Surrogate-model predictions

## 4H-SiC, nearest-neighbor pair of an O_C substitution and Cl substituting for C
ML-estimated HSE06 results
binding energy (positive if they attract) (between neutral defects): 1.25 eV

## HfO2 (space group Pca21), aluminum at a hafnium site next to beryllium on the hafnium site
ML-estimated HSE06 results
binding energy (positive if they attract) (between neutral defects): 1.45 eV

## wurtzite AlN, extra, interstitial Co atom beside S replacing a N atom
surrogate HSE06 results
energy released by the reaction S_N(+1) + Co_i(0) → S_N–Co_i(+1): 0.19 eV

## α-quartz SiO2 (space group P3221), complex of Li on the Si sublattice and a single C atom replacing Si at nearest-neighbour separation
estimated HSE06 results
binding energy of the -2 complex: 1.11 eV

## c-BAs, 1NN complex of La occupying one B site with interstitial Cl
ML-estimated HSE06 results
binding energy associated with La_B(0) + Cl_i(+1) → La_B–Cl_i(+1): 0.6 eV

## diamond cubic Si (space group Fd-3m), Li interstitial paired with substitutional N on the Si site at nearest-neighbour distance
ML-HSE06 results
charge-neutral pair binding energy: 1.45 eV

## theta-Al2O3, Cu_Al-Cl_i pair
ML-HSE06 results
binding energy with the Fermi level at the conduction band's bottom: -0.22 eV

## zinc-blende InP (space group F-43m), nearest-neighbor pair of beryllium substituting for indium and substitutional boron on the indium sublattice
ML-estimated HSE06 results
binding energy with pair and constituents neutral: -0.16 eV